Estimates, from a fitted model

Take the ML-estimated bandgap of ZnBi$_2$Te$_{0.1}$O$_{5.9}$ to be 1.70 eV.
Take the ML-estimated static relative permittivity of Pr4O3N2 to be 24.4.
Take the ML-estimated bandgap of Sr$_5$Zr$_2$Pd$_9$O$_{18}$ to be 2.86 eV.
Take the ML-estimated enthalpy of formation of CdCl [F-43m, No. 216] to be -1.0 eV atom⁻¹.
Take the ML-estimated thermal conductivity k of Sr9In2Ga8P16 to be 0.010 W/(cm K).
Take the ML-estimated elastic constant C12 of CoH$_3$ to be 71 GPa.
Take the ML-estimated static relative permittivity of monoclinic RbY(WO$_4$)$_2$ to be 12.4.
Take the ML-estimated bandgap of TlBaCO$_3$F to be 5.26 eV.
Take the ML-estimated elastic stiffness constant C33 of Mg$_2$Pd$_{0.9}$Pt$_{0.1}$ to be 129 GPa.
Take the ML-estimated bandgap of TeI$_2$ to be 1.55 eV.
Take the ML-estimated Debye temperature of Sr$_2$CuTe$_{0.22}$W$_{0.78}$O$_6$ to be 322 K.
Take the ML-estimated static relative permittivity of TbZrAsO$_6$ to be 18.1.
Take the ML-estimated volume per atom V₀ of Cs2Hg3H2Cl4.8I3.2O to be 29.9 Å³ per atom.
Take the ML-estimated thermal conductivity k of the cerium cobalt antimonide CeCo4Sb12 to be 0.040 W/(cm K).
Take the ML-estimated enthalpy of formation of HfCo$_{1.25}$Zn$_{1.75}$ to be -0.41 eV atom⁻¹.
Take the ML-estimated compression modulus of CaSiAs to be 58 GPa.